Values estimated by a neural network for known or invented materials (not simulated directly)

Compound, Space group, Case, Theory, Result
C19H15NO2S, "P-1, triclinic", at 300 K, ML-DFT (r2SCAN), lattice contribution to thermal conductivity in the isotopically pure limit 1.54 W/m-K
Ra3Pb2ThO9 (radium lead thorium oxide), "P1, triclinic", -, ML-DFT (r2SCAN), effective mass of electrons 0.40 m_e